Estimates, from a fitted model

For each compound: ML-estimated energy of formation [eV/atom]; ML-estimated highest phonon frequency [cm⁻¹]
As0.04N0.96 is 0.39 2517
K2O10W3 is -2.26 1017
ClFeS4SiSr is -1.39 581
PRu2Ti is -0.84 342
La5Co2 is -0.12 161
Cd2Rb3 is -0.04 114
CaSi4 is -0.22 466
AsF3 is -2.19 686
MnInPt2 is -0.58 187
O3SbTl3 is -0.96 567
HfAl0.36Zn2.64 is -0.33 274
CsAuF4 (C2/c) is -1.88 569
AlBr4Rb is -1.69 388
AuEu2 is -0.64 106
MgS2 is -1.17 482
In3Ge is -0.03 134
Br5Re is -0.42 295
GaN2Na3 is -0.33 585
Be3F8Sr is -3.75 861
CuLiSe is -0.80 322
Cu2Sn is -0.05 218
Bi0.96N0.04 is 0.05 173
V4.293Nb0.477Te4 is -0.50 280
La2O4SSn is -2.96 623
N2S3Y4 is -2.22 506
cubic Ce0.79La0.21O1.915 (#225) is -3.79 531
Sr3Cr2Si9O23 is -3.10 1150
K3Fe3Sn2O8 is -1.76 655
CaGe2Cl10 is -1.45 419
Cu5Si3 is -0.06 376
Nb2O is -1.45 503
GaH6Na3 is -0.18 1690